Neural-network predictions for real and hypothetical materials.

When indium-tin-selenium glass (13 at.% In, 8 at.% Sn and 79 at.% Se) is calculated with ML-r²SCAN+rVV10 (remark: a learned potential made the glass), the Young's modulus is 20 GPa.
We ran ML-r²SCAN+rVV10 on Zn26.1Sn10.9Zr5O58 glass (remark: a learned potential made the glass) and found that its Young's modulus is 111 GPa.